ML-r²SCAN gives K₄Na₂BiP(11-20) (space group P-6m2) a surface energy γ of 0.3 J m-2. ML-r²SCAN predicts that LaAuAl₄Si₂ (space group R-3m) has a shear modulus of elasticity of 54 GPa. ML-r²SCAN predicts that Pb₃Nb₄O₁₂Cl₂(0001) (space group P-6m2) has a surface energy γ of 0.2 J m-2. an ML model of a learned potential gives amorphous Al37Mg27Mo26Ga10 oxide a density of 3.8 g/cm3. ML-HSE06 with spin–orbit coupling gives the junction between In₀.₄₃₇₅Al₀.₁₈₇₅Ga₀.₃₇₅As₀.₅Sb₀.₅ and indium arsenide, coherently strained to (001)-oriented In₀.₂₅Al₀.₇₅Sb (remark: this method failed a lab check) a valence band offset of In₀.₄₃₇₅Al₀.₁₈₇₅Ga₀.₃₇₅As₀.₅Sb₀.₅ with respect to InAs of 0.2 eV. ML-r²SCAN+U predicts that GaSiF₆ (space group P-1) (remark: without LO-TO splitting) has a highest-frequency Γ mode without LO–TO splitting of 771 cm-1. ML-r²SCAN+rVV10 with HSE06 band edges gives a S-on-Re antisite in K₄LiRe₆HS₁₃ (space group C2/c) (in the growth that favours it most) (remark: further charges may be stable) a formation energy with the Fermi level at midgap of 2.6 eV. ML-r²SCAN predicts that an Ir₃Pb/amorphous alumina gate stack (remark: a learned potential made the glass; this method failed a lab check) has a WF_eff of 4.4 eV. ML-r²SCAN predicts that Bi₃Ag₉Cd₃BaS₁₃ (space group R3) (temperature: 300) has an isotopically pure average lattice thermal conductivity at 300 K (r2SCAN, BTE) of 0.3 W m⁻¹ K⁻¹. ML-r²SCAN predicts that Y₂ZnI₂Te(001) (space group P4/nmm) has a surface energy γ of 0.0 J m-2. ML-r²SCAN+rVV10 predicts that Mg₂Hg₂Sb₄Te₃As₂ (space group Pnc2) has a formation energy per atom of -0.3 eV/atom. ML-r²SCAN predicts that amorphous Y–Ta–N (47 at.% Y, 23 at.% Ta and 30 at.% N) (remark: a learned potential made the glass) has a density of 7.3 g/cm3.